| Formula | Method | Unrelaxed work of separation [J/m²] |
|---|---|---|
| RuAl(110)–single-layer PtTe$_2$ interface | ML-r²SCAN+rVV10 | 1.9 |